Surrogate-model predictions

wurtzite GaN, interstitial Ga immediately neighbouring an interstitial N atom by ML-HSE06 (remark: shallow levels aren't counted) → transition level for +3/+2 relative to the VBM 0.34 eV